Values estimated by a neural network

ML-r²SCAN run on Sr3Ge2As4 (space group P2/m) finished: Poisson ratio = 0.221
ML-r²SCAN run on beryllium vanadium tin antimonide Be3V20Sn9Sb4 (space group Immm) finished: reflectance (450 nm) = 48.0 %